BaAg2AuGa in Imm2 by ML-r²SCAN -> volume-normalised absorption cross-section of a small spherical particle in water over 400–700 nm 28.2 μm²/μm³
trigonal MgAg₃Zn₇ in P3m1 by ML-r²SCAN -> volume-normalised absorption cross-section of a small spherical particle in water over 400–700 nm 9.2 μm²/μm³
tetragonal HfTaIr₆ in P4/mmm by ML-r²SCAN -> volume-normalised absorption cross-section of a small spherical particle in water over 400–700 nm 6.82 μm²/μm³
orthorhombic YPdGa₂Ge in Cmcm by ML-r²SCAN -> volume-normalised absorption cross-section of a small spherical particle in water over 400–700 nm 13.6 μm²/μm³
trigonal Hf₁₉Mg₃Zr₃Ti₅Mo₄ in P3̄m1 by ML-r²SCAN -> volume-normalised absorption cross-section of a small spherical particle in water over 400–700 nm 14.8 μm²/μm³
RhPd5In6 in Cmmm by ML-r²SCAN -> volume-normalised absorption cross-section of a small spherical particle in water over 400–700 nm 26.5 μm²/μm³
O2SnBi4 in P-4m2 by ML-r2SCAN+rVV10 -> volume-normalised absorption cross-section of a small spherical particle in water over 400–700 nm 11.7 μm²/μm³
tetragonal ScAu₂Ge₄ in P4₂/mnm by ML-r²SCAN -> volume-normalised absorption cross-section of a small spherical particle in water over 400–700 nm 10.7 μm²/μm³
Cu7P7Ru4O30 in R-3 by ML-r²SCAN -> volume-normalised absorption cross-section of a small spherical particle in water over 400–700 nm 6.01 μm²/μm³
monoclinic Sc₃Zr₂Ni₂ in C2/m by ML-r²SCAN -> volume-normalised absorption cross-section of a small spherical particle in water over 400–700 nm 16.0 μm²/μm³
Ca6Au5Ge in Cmmm by ML-r²SCAN -> volume-normalised absorption cross-section of a small spherical particle in water over 400–700 nm 38.7 μm²/μm³
orthorhombic Y₄RhPt in Cmmm by ML-r²SCAN -> volume-normalised absorption cross-section of a small spherical particle in water over 400–700 nm 24.6 μm²/μm³
rhombohedral Y₈Rh₃IrAu₄ in R3̄m by ML-r²SCAN -> volume-normalised absorption cross-section of a small spherical particle in water over 400–700 nm 24.5 μm²/μm³
rhombohedral InZrTe₂ in R3m by ML-r2SCAN+rVV10 -> volume-normalised absorption cross-section of a small spherical particle in water over 400–700 nm 13.4 μm²/μm³
monoclinic Ca₄Pt₂Cu₃ in C2/m by ML-r²SCAN -> volume-normalised absorption cross-section of a small spherical particle in water over 400–700 nm 28.6 μm²/μm³
tetragonal Sb₂Pt₃CuIn₄ in P4̄m2 by ML-r²SCAN -> volume-normalised absorption cross-section of a small spherical particle in water over 400–700 nm 18.6 μm²/μm³